crystal & space group & case & theory & surface formation energy [J m⁻²] \\
\hline
Ti$_4$InAsN$_2$ (10$\bar{1}$1) surface & P$\bar{6}$m2 & - & ML-DFT (r2SCAN) & 1.60 \\
YC (yttrium monocarbide) & Pbam & (101) face & ML-r2SCAN+rVV10 & 1.46 \\